The (201) surface plane of intermetallic Y6ZnIn5 (Cmmm) was studied in ML-r2SCAN meta-GGA, where its surface energy equals 1.1 J/m².
Within an ML model of a dielectric-dependent hybrid with spin–orbit coupling, the PbZr0.5Ti0.5O3/KTa0.25Nb0.75O3 heterojunction on PrScO3(001) (remark: this method failed a lab check) is found to have a ΔEc (second layer relative to the first layer) of -1.0 eV.
hexagonal Mg (0001) grown on trigonal ZrSe2 (0001) was studied in ML-r²SCAN+rVV10 (remark: this method failed a lab check), where its interface separation energy equals 0.7 J/m².
The (100) surface of Ag2GeS3 (Cmc21) was studied in ML-r2SCAN meta-GGA, where its surface energy equals 0.1 J/m².
Within ML-r2SCAN meta-GGA, the (100) surface of AlNbO4 (I41md) (from the bulk band edges) is found to have an ionisation energy of 7.7 eV.
Within ML-r2SCAN meta-GGA, amorphous Ge70Al22Sr8 oxide (remark: a learned potential made the glass) is found to have a form. energy of -2.4 eV per atom.
glassy (WO3)0.36(ZnO)0.328(GeO2)0.254(Ga2O3)0.058 was studied in ML-r2SCAN meta-GGA (remark: a learned potential made the glass), where its static relative permittivity equals 10.
Within ML-r²SCAN+rVV10, glassy Si70C21O9 (2.358 g/cc) (remark: a learned potential made the glass) is found to have a Young's modulus of elasticity of 134 GPa.
glassy (HfO2)0.96(SiO2)0.04 was studied in ML-r2SCAN meta-GGA (remark: a learned potential made the glass), where its static relative permittivity equals 18.
Within ML-HSE06 hybrid DFT, a Sr-on-La antisite (SrLa) in strontium lanthanum gold sulfide (SrLaAuS3) (Cmcm) (remark: further charges may be stable) is found to have a (0/−) defect level above the top of the valence band of 0.1 eV.
cadmium magnesium sulfide (CdMg4S5) (I-4) was studied in ML-r²SCAN+rVV10, where its shear modulus equals 20 GPa.
Within ML-r²SCAN+rVV10, NiAl (110) in contact with Si-terminated W5Si3-type Mo5Si3 (110) (remark: this method failed a lab check) is found to have a work of interfacial separation per unit area of 3.0 J/m².
tetragonal Ba4Sb2O (101) on a rhombohedral InSe (0001) substrate was studied in ML-r²SCAN+rVV10 with HSE06 band edges, where its ΔEv (film relative to the substrate) equals 1.2 eV.
Zr2Ga on diamond(110) was studied in ML-r²SCAN with HSE06 band edges (remark: this method failed a lab check), where its n-type SBH equals 4.3 eV.
Within ML-r²SCAN+rVV10, Ca2TeS (P6_3/mmc) is found to have a bulk modulus B0 of 51 GPa.
Within ML-r²SCAN+rVV10, bilayer Mn2NiSe4 (remark: this method failed a lab check) is found to have a separation work of 0.47 J/m².
melt-quenched amorphous Ti77Zr17Cu6 was studied in ML-r2SCAN meta-GGA (remark: a learned potential made the glass), where its energy of formation from the elements equals 0.1 eV per atom.
Within ML-r²SCAN+rVV10 with HSE06 band edges, R-3c LaCuO3(11-20) on I4/mmm Ba2ZnN2(110), fit 4 (remark: this method failed a lab check) is found to have an n-type SBH of 0.8 eV.
Within ML-r2SCAN meta-GGA, the (01-12) surface plane of CsK2Ho(PO4)2 (P-3m1) is found to have a surface energy of 0.6 J/m².
a film of cubic Pt (100) on orthorhombic OsSb2 (110), lattice match 3 was studied in ML-r²SCAN+rVV10 with HSE06 band edges (remark: this method failed a lab check), where its n-type SBH equals 0.1 eV.
Within ML-r2SCAN meta-GGA, the (110) surface plane of barium ruthenium boride (BaRu2B2) (Fddd) is found to have a surface energy of 1.3 J/m².
The (01-1) surface of BaBi2O4 (P-1) (from the bulk band edges) was studied in ML-r²SCAN+U, where its ionisation energy equals 4.7 eV.
Pmmn Cu3Sn(001) on R-3m KErS2(10-14) was studied in ML-r²SCAN+rVV10 with HSE06 band edges (remark: this method failed a lab check; 4f levels left out), where its n-type SBH equals 1.2 eV.
the Sr0.5Pb0.5ZrO3/LaAl0.5Ga0.5O3 heterojunction on BaZr0.75Ti0.25O3(001) was studied in an ML model of a dielectric-dependent hybrid with spin–orbit coupling (remark: this method failed a lab check), where its ΔEc (second layer relative to the first layer) equals 0.1 eV.
Within ML-r²SCAN+rVV10, Mg4FeTe4Se (I-4) is found to have an effective mass of a hole (m*h) of 6 mₑ.
Within ML-r²SCAN+rVV10, the (001) surface of Sr2Ag5ScS6 (C2/m) is found to have an ionisation energy of 5.3 eV.
scandium molybdenum nitride (ScMoN3) (P31m) was studied in ML-HSE06 hybrid DFT, where its predicted electronic band gap equals 2.0 eV.
Sb3Al on top of amorphous Al2O3, with 7 O/nm² at the interface was studied in ML-r2SCAN meta-GGA (remark: a learned potential made the glass; this method failed a lab check), where its effective work function equals 4.7 eV.
a film of cubic TiN (100) on cubic ZrO2 (111), lattice match 2 was studied in ML-r²SCAN+rVV10 with HSE06 band edges (remark: this method failed a lab check), where its n-type SBH equals 0.6 eV.
SrTe2F11 (Ibam) was studied in ML-HSE06 hybrid DFT, where its predicted electronic band gap equals 0.0 eV.
Within ML-r²SCAN+rVV10, Cu2InGaS4 (I-42m) is found to have an isotropic average of the lattice thermal conductivity tensor at 300 K without isotopic disorder (phonon Boltzmann equation, r2SCAN meta-GGA) of 9 W/m-K.
Within ML-r2SCAN meta-GGA, Cs2Li2P2Se6 (P2/m) is found to have an isotropic average of the lattice thermal conductivity tensor at 300 K without isotopic disorder (phonon Boltzmann equation, r2SCAN meta-GGA) of 0.5 W/m-K.